Output of a DFT surrogate for materials that may not exist (not calculations).

Compound; Symmetry; Functional; Estimated band gap with spin-orbit coupling [eV]
AgBa3Sr4; P4/mmm, tetragonal; ML-r2SCAN; 0.01